# Estimates from a network trained on simulations for possibly hypothetical materials

With ML-r²SCAN+rVV10, we obtain for a dilute Cu solute in Sb (R-3m) a solution energy relative to the elemental solute of 1.14 eV.